Rough figures, taken from calculations and perturbed at random.

Approximate r2SCAN+rVV10 with HSE06 band edges | a Cr3C2(001) [Pnma]/La2Si2O7(001) [P21/c] stack (remark: this method failed a lab check: a barrier's change between two metals on one substrate) | φBp | 4.05 eV
With exchange and correlation described by approximate DFT (r2SCAN), the ΔEv (Si relative to Si0.75Ge0.25) for the interface of Si on Si0.75Ge0.25(001) (remark: the alloy is an ordered stand-in) is about -0.1 eV.
The binding energy (Fermi energy at mid-gap, > 0 is attractive) that approximate hybrid DFT (HSE06) assigns to a complex of a substitutional carbon impurity at the nitrogen site and a substitutional titanium impurity at the silicon site in beta-Si3N4 (#176) is about -0.11 eV.
The Ec − ε(-/2-) that approximate hybrid DFT (HSE06) assigns to C on S's site next to N on S's site in 2H-WS2 (P63/mmc) (remark: C_S–N_S(-2) has its parts in two layers) is 0.7 eV.
Approximate DFT (r2SCAN) predicts the binding energy between a solute atom and a vacancy (positive if favourable) for vacancy-assisted diffusion of substitutional palladium on niobium sites in Nb to be 0.12 eV.
Result for Ag on Zn's site next to a vacancy of S in zinc-blende ZnS (F-43m), approximate hybrid DFT (HSE06) level, metastable Ec − ε(0/-): 2.35 eV.
At the approximate DFT (r2SCAN) level, the upper limit on E_mig for 3D diffusion for vacancy-assisted diffusion of substitutional boron on yttrium sites in rhombohedral YOF (#166, triply negative) (remark: The lowest form's or the saddle's largest moves, in the smaller cell and then in HSE06, add up to over 0.8 Å, so HSE06's value is less sure) is about 4.23 eV.
According to approximate r2SCAN+rVV10 with HSE06 band edges, the ΔEv (PtTeS relative to PtSSe) for PtSSe on PtTeS (remark: this method failed a lab check: barrier for holes) equals -0.03 eV.
What does approximate DFT (r2SCAN) give for the ΔE_seg per defect of a Σ13(510) GB in W containing interstitial S (site 1, 2× supercell)? about -3.61 eV.
Approximate hybrid DFT (HSE06) puts the metastable Ec − ε(0/-) for Ge on Al's site next to O on N's site in wurtzite AlN (P63mc) at 0.4 eV.
In this work, the work of separation without relaxation for the ML h-BN/Cd(0001) interface at the approximate r2SCAN+rVV10 level is 0.40 J/m^2.
Checked the approximate DFT (r2SCAN) diffusivity activation energy EA for vacancy-assisted diffusion of substitutional magnesium on platinum sites in Pt and got about 1.48 eV.
